| Formula | Functional | Remark | Work of separation [J/m^2] |
|---|---|---|---|
| double-layer MnSiS3 | ML-r²SCAN+rVV10 | this method failed a lab check | 0.250 |